ML estimates for known or invented materials

[ML-DD-RSH-CAM] BS (R-3m), F on S's site (remark: further charges may be stable): transition level above valence band (0/-1) = 2.30 eV